Estimates for ideal, clean interfaces

a Sr2Ru3O10(10-1) [C2/m]/CuScO2(11-20) [P63/mmc] junction was studied in ML-r2SCAN+rVV10 (remark: this method failed a lab check: work of separation), where its work of separation equals 1.57 J/m².

Within ML-r2SCAN+rVV10, Pm-3n V3Sb(100) on P3221 CaIr2P2(10-10) (remark: this method failed a lab check: work of separation) is found to have a work of separation of 2.91 J/m².

P-6m2 NbN(10-10) on Cmcm CaAg(111) was studied in ML-r2SCAN+rVV10, where its work of separation equals 2.1 J/m².

a Li(110) [Im-3m]/BaZrO3(100) [Pm-3m] junction was studied in ML-r2SCAN+rVV10 (remark: this method failed a lab check: work of separation), where its work of separation equals 1.12 J/m².

Within ML-r2SCAN+rVV10, a PtTe2(0001) [P-3m1]/Mo3Ga(100) [Pm-3n] junction is found to have a work of separation of 2.41 J/m².

a MnPt(110) [P4/mmm]/CaMg2Bi2(0001) [P-3m1] junction was studied in ML-r2SCAN+rVV10 (remark: this method failed a lab check: work of separation), where its work of separation equals 1.76 J/m².

a Zr3Ge(100) [P42/n]/SrTl(100) [Pm-3m] junction was studied in ML-r2SCAN+rVV10, where its work of separation equals 2.48 J/m².

a ScVO4(100) [I41/amd]/YPO4(100) [I41/amd] junction was studied in ML-r2SCAN+rVV10, where its work of separation equals 1.7 J/m².